Formula; Functional; Remark; φBn [eV]
Pt2Ga3 on top of AlAs(001); ML-r2SCAN with HSE06 band edges; this method failed a lab check; 1.0
Sc5Si3 on top of diamond(001); ML-r2SCAN with HSE06 band edges; this method failed a lab check; 4.0
Zr3Au on Si(001), with segregated Ag; ML-r2SCAN with HSE06 band edges; this method failed a lab check; 0.3
V on top of H-terminated diamond(001); ML-r2SCAN with HSE06 band edges; this method failed a lab check; 4.7
Nb3Os on top of GaN(0001); ML-r2SCAN with HSE06 band edges; this method failed a lab check; 0.7
NbH2 on top of AlGaN2(0001); ML-r2SCAN with HSE06 band edges; this method failed a lab check; 1.9
HfW2 on top of α-Ga2O3(0001); ML-r2SCAN with HSE06 band edges; this method failed a lab check; 0.1
VGe2 on AlSb(001); ML-r2SCAN with HSE06 band edges; this method failed a lab check; 1.0
ZrPt3 on GaN(10-10); ML-r2SCAN with HSE06 band edges; this method failed a lab check; 1.1
Ti2AlC on top of Ge(111); ML-r2SCAN with HSE06 band edges; this method failed a lab check; 0.5
TiNi on top of 3C-SiC(110); ML-r2SCAN with HSE06 band edges; this method failed a lab check; 0.4
Mg2Cu on top of c-BN(110); ML-r2SCAN with HSE06 band edges; this method failed a lab check; 2.3
Pt3Zn on InAs(110); ML-r2SCAN with HSE06 band edges; this method failed a lab check; -0.4
ScGa on top of BeTe(110); ML-r2SCAN with HSE06 band edges; this method failed a lab check; 1.3
Pt7Cu on AlGaN2(10-10); ML-r2SCAN with HSE06 band edges; this method failed a lab check; 2.3
Ta2AlC on top of α-Ga2O3(0001); ML-r2SCAN with HSE06 band edges; this method failed a lab check; 0.0